Compound & Space group & Case & Functional & Remark & Formation energy with Fermi level at valence band top (charge +2) [eV] \\
\hline
ordered CdSe$_{0.2}$S$_{0.8}$ & I$\bar{4}$m2 & Se$_{i}$, growth conditions giving the lowest defect formation energy & ML-r²SCAN with HSE06 band edges & further charges may be stable & 1.05 \\
stannite-type CuZn$_{2}$InSe$_{4}$ & - & W$_{Zn}$, growth conditions giving the lowest defect formation energy & ML-r²SCAN with HSE06 band edges & further charges may be stable & 1.42 \\
Mg2SeTe & P3m1 & Se vacancy, in the growth that favours it most & ML-r²SCAN with HSE06 band edges & further charges may be stable & -1.35 \\
ordered BaSe$_{0.5}$S$_{0.5}$ & R$\bar{3}$m & N$_{S}$, growth conditions giving the lowest defect formation energy & ML-r²SCAN+rVV10 with HSE06 band edges & further charges may be stable & -0.11 \\
SrCa$_{4}$P$_{8}$ & C2/m & N$_{P}$, growth conditions giving the lowest defect formation energy & ML-r²SCAN with HSE06 band edges & further charges may be stable & 1.85 \\
LiZn3InS5 & P1 & Ni on Zn's site, in the growth that favours it most & ML-r²SCAN with HSE06 band edges & further charges may be stable & 0.43 \\
NaLiSnWN$_{4}$ & I$\bar{4}$ & Li$_{i}$, growth conditions giving the lowest defect formation energy & ML-r²SCAN with HSE06 band edges & further charges may be stable & -1.34 \\
TiO$_{2}$ & I4$_{1}$/amd & Al$_{Ti}$, growth conditions giving the lowest defect formation energy & ML-r²SCAN with HSE06 band edges & further charges may be stable & 0.00 \\
ZnWSi$_{2}$C$_{4}$ & I$\bar{4}$ & V$_{Zn}$, growth conditions giving the lowest defect formation energy & ML-r²SCAN with HSE06 band edges & further charges may be stable & 2.77 \\
RbCdCl$_{3}$ & Pnma & Co$_{Cd}$, growth conditions giving the lowest defect formation energy & ML-r²SCAN+rVV10 with HSE06 band edges & further charges may be stable & -1.04 \\
K$_{3}$Ba$_{3}$AlP$_{3}$N & P6$_{3}$mc & Mg$_{Al}$, growth conditions giving the lowest defect formation energy & ML-r²SCAN+rVV10 with HSE06 band edges & further charges may be stable & 0.68 \\
SrBi$_{2}$Ta$_{2}$O$_{9}$ & Cmc2$_{1}$ & N$_{O}$, growth conditions giving the lowest defect formation energy & ML-r²SCAN with HSE06 band edges & further charges may be stable & 0.53 \\